Surrogate-model predictions

According to ML-predicted r²SCAN+rVV10, Im-3m K(100) on P4/nmm InBi(001) has a work of interfacial separation of 0.99 J m-2.
At the ML-predicted r²SCAN+rVV10 level, a HfTe3 (001) [P2_1/m]/PdSe2 (001) [Pbca] stack (remark: this method failed a lab check: work of separation) shows a work of interfacial separation of 0.35 J m-2.
At the ML-predicted r²SCAN+rVV10 level, Fm-3m Al(110) on P21/m Ir4Si5(001) shows a work of interfacial separation of 2.89 J m-2.
According to ML-predicted r²SCAN+rVV10, a Ta2Ni (211) [I4/mcm]/HoRh (110) [Pm-3m] stack has a work of interfacial separation of 3.7 J m-2.
At the ML-predicted r²SCAN+rVV10 level, a Rh (110) [Fm-3m]/LaMg2 (110) [Fd-3m] stack shows a work of interfacial separation of 4.2 J m-2.
According to ML-predicted r²SCAN+rVV10, Cmcm TiSi2(010) on P6/mmm YCo5(0001) has a work of interfacial separation of 4.35 J m-2.
According to ML-predicted r²SCAN+rVV10, Ibam SiSe2(100) on P-3m1 Er2O2Se(01-11) has a work of interfacial separation of 0.23 J m-2.
At the ML-predicted r²SCAN+rVV10 level, R-3m PdCoO2(0001) on Im-3m Fe(110) shows a work of interfacial separation of 5.06 J m-2.